Surrogate-model predictions for known or invented materials (not first-principles results).

Formula & Symmetry & Method & Real dielectric function ε_1(633 nm) \\
\hline
Ba₄In₃PtRh & P6₃/mmc, hexagonal & ML-r²SCAN+rVV10 & -1.2 \\
CuZr₃S₆ & R-3, rhombohedral & ML-r2SCAN & 10.9 \\
VTe & P-3m1 & ML-r²SCAN+rVV10 & 10.0 \\
Sr₂Au₄Zn & C2/m, monoclinic & ML-r2SCAN & -3.5 \\
Sr2PtCa3 & Fmmm & ML-r2SCAN & -8.6 \\
vanadium sesquisulfide & Cmcm, orthorhombic & ML-r2SCAN & 7.1 \\
Ag₃Au₄Al & P4/mmm, tetragonal & ML-r2SCAN & -18.0 \\
Mg2MnIr8 & P4/mmm & ML-r2SCAN & -17.0 \\
Hf₂Pt₉In & P4/mmm, tetragonal & ML-r2SCAN & 16.0 \\
GaRh₂Pd & R-3m, rhombohedral & ML-r2SCAN & -12.6 \\
Ta₇Nb₂Pd & P-1, triclinic & ML-r2SCAN & -8.9 \\
Ba₂Rh₂Sb & C2/c, monoclinic & ML-r²SCAN+rVV10 & 1.7 \\
MnCuZnP2 & C2 & ML-r²SCAN+rVV10 & 7.5 \\
CuInAlTe4 & P-3m1 & ML-r²SCAN+rVV10 & 6.6 \\
Ca3Pt2Ge7 & P63mc & ML-r2SCAN & -0.4 \\
Sr2CuP2 & C2/m & ML-r²SCAN+rVV10 & 13.5 \\
Sr₄Pt & Cmce, orthorhombic & ML-r²SCAN+rVV10 & -7.8 \\
La2Y3PS3 & C2/c & ML-r2SCAN & -1.9 \\
Sr3Ni2O7 & I4/mmm & ML-r²SCAN+U & 0.1 \\
TiPd₉Sn₂ & P4/mmm, tetragonal & ML-r2SCAN & -5.9 \\
Pd₄FeZr₃ & Pmma, orthorhombic & ML-r2SCAN & -0.2 \\
YCa₅ & Cmmm, orthorhombic & ML-r²SCAN+rVV10 & -8.5 \\
Mg₉Sc₂InAg₆Pd₂ & Pm, monoclinic & ML-r2SCAN & -11.8 \\
Pd₁₂FeGe₃ & P4/mmm, tetragonal & ML-r2SCAN & -8.1 \\